Estimates, from a fitted model

Columns: ML-estimated formation enthalpy per atom [eV atom⁻¹]; ML-estimated mean atomic volume [Å³]; ML-estimated compression modulus [GPa]; ML-estimated Young modulus [GPa]; ML-estimated Debye temperature θ_D [K]
Rh2FeS4 is -0.52 17.10 102 108 332
La3Mn4 is -0.06 23.2 44.1 51 202
CuBaI4 is -1.2 38.6 17.4 21.9 125
Ni2GeSe4 is -0.38 18.92 75 78 254
YN2 is -1.1 12.13 160 219 512
Ni3CdSe4 is -0.39 17.89 84 74 233
EuFe13 is 0.02 13.20 129 181 397
Ni2Cr4Fe3Ce3O17 is -2.5 11.03 170 192 485
orthorhombic BrCl5 [Cmc21] is -0.13 28.7 6.7 10.4 140
YSrClO2 is -3.4 18.49 81 106 363
Zr2Se3 is -1.6 22.6 70 96 275
Cs2AgGdI6 is -1.5 43.4 15.7 18.3 109
ZrSiCo2 is -0.67 13.18 186 233 448
niobium monotelluride is -0.40 21.6 96 141 271
CuMn is -0.02 13.33 99 128 359
yttrium monobromide is -1.5 29.1 33.2 46.1 208
TaLa3O7 is -3.7 14.93 124 177 404
As6Cs2NbO23Pr3 is -2.3 16.01 53 73 323
FeHfDyCl9 is -2.0 25.9 20.2 26.9 187
AlBr2F5 is -2.1 16.83 17.8 33.1 238
Rb3N is 0.08 44.1 10.1 8.9 103
Re0.89Ni0.11 is -0.08 14.32 353 469 400
TaAl0.78Pd1.22 [P63/mmc] is -0.52 15.51 198 215 299
WMn2 is 0.00 12.79 231 289 400